Output of a DFT surrogate for known or invented materials (not simulated directly):

We ran ML-DFT (r2SCAN) on the (001) face of tetragonal In2BeGeN4 (I-4) (from the bulk band edges) and found that its ionization potential is 5.15 eV.
When Zn at the Al position in hexagonal SrAlBO3F2 (P63/m) is calculated with ML-r2SCAN with HSE06 band edges (remark: further charges may be stable), the transition level above valence band (0/-1) is 2.25 eV.
When the (111) face of monoclinic Ti4LiN5 (C2/m) is calculated with ML-DFT (r2SCAN), the work function is 3.03 eV.
When monoclinic InAl7Ca2Sb6O24 (Cm) is calculated with ML-DFT (r2SCAN), the shear modulus is 57 GPa.
We ran ML-DFT (r2SCAN) on the (112) face of orthorhombic NiPrGe (Pnma) and found that its surface energy is 1.11 J/m2.
When the junction between InAlAs (18.75% In) and InAlAs (75% In) (substrate: InP(001)) is calculated with ML-HSE06 with spin–orbit coupling (remark: this method failed a lab check), the electron barrier from the first layer into the second is -0.59 eV.
When Sb on AlGaN2(0001) is calculated with ML-r2SCAN with HSE06 band edges (remark: this method failed a lab check), the electron barrier is 1.30 eV.
When orthorhombic LaAuO3 (Cmmm) is calculated with ML-DFT (r2SCAN), the static dielectric constant is 14.7.